{"formula": "(Sn,Ta)Ox-inserted amorphous SiO₂/HfO₂ (inserted cations: 75% Sn, 25% Ta)", "xc": "ML-r2SCAN", "remark": "a learned potential made the glass; this method failed a lab check; the HfO2 is largely crystalline", "threshold voltage shift [V]": -0.092}